tetragonal ordered CdTe0.75Se0.25 [I-42m, no. 121], vacant cadmium site (Va_{Cd}) by ML-DD-RSH-CAM (remark: further charges may be stable) -> acceptor ionization energy (-/0) 0.71 eV
orthorhombic Th6Co7Si9C3 [Fmm2, no. 42] by ML-r2SCAN -> shear elastic modulus 88 GPa
Tl(0001) on top of HfSiO4(100) (zircon type) by ML-r²SCAN+rVV10 (remark: this method failed a lab check) -> work of separation W_sep 0.47 J m-2
tetragonal BaLa2Cu2O6 [I4/mmm, no. 139] by ML-r2SCAN -> formation energy from the elements -2.52 eV/atom
tetragonal BaTe2(112) contacted by cubic ZrC(100) by ML-r²SCAN+rVV10 with HSE06 band edges (remark: this method failed a lab check) -> φ_Bn 0.93 eV
CuMnWO6 [P42nm] by ML-HSE06 -> estimated band gap 1.87 eV
cubic ordered In0.875Al0.125P [F-43m, no. 216] by ML-TASK -> estimated band gap 2.08 eV
cubic ordered Cd0.25Mg0.75O [P-43m, no. 215], (1 0 0) face by ML-r²SCAN+rVV10 -> surface energy γ 1.75 J m-2